Surrogate-model predictions

formula, method, remark, ideal work of separation [J m⁻²]
titanium dioxide (001) (anatase structure)/cadmium(0001) interface, ML-estimated r2SCAN+rVV10, this method failed a lab check: a work of adhesion's change between two substrates, 0.5
Fm-3m Pt(111) on I4/mcm Ta5Si3(110), ML-estimated r2SCAN+rVV10, -, 5.5